Surrogate-model predictions for materials that may not exist (not first-principles results):

Within ML-r²SCAN with HSE06 band edges, a H atom occupying an O lattice site in GeSiO4 (P3121) (remark: further charges may be stable) is found to have a (+/0) donor level below the conduction band of 2.0 eV.
Within ML-DD-RSH-CAM, N on S's site in Ag2SnGeS4 (Pmn21) (remark: further charges may be stable) is found to have a (+/0) donor level below the conduction band of 2.2 eV.
Within ML-r²SCAN with HSE06 band edges, N on O's site in MgGe2O5 (P-1) (remark: further charges may be stable) is found to have a (+/0) donor level below the conduction band of 2.9 eV.
An O atom occupying a F lattice site in RhF3 (R-3c) was studied in ML-r²SCAN with HSE06 band edges (remark: further charges may be stable), where its (+/0) donor level below the conduction band equals 2.6 eV.